# Values estimated by a neural network for known or invented materials (not calculations)

When trigonal MgI2(0001) grown on orthorhombic CaNb2O6(100) is calculated with ML-r2SCAN+rVV10 (remark: this method failed a lab check), the work of separation is 0.27 J/m². When SrZr0.5Ti0.5O3/KNbO3 on BiAl0.5Lu0.5O3(001) is calculated with an ML model of a dielectric-dependent hybrid + SOC (remark: this method failed a lab check), the electron barrier from the first layer into the second is -1.55 eV. We ran ML-DFT-r2SCAN on YMgZnCu (F-43m) and found that its plasma frequency is 5.25 eV. When the Au1 Co3 Te6 (11-20) surface (P-31m) is calculated with ML-RPBE, the adsorption energy of C by RPBE is 3.80 eV.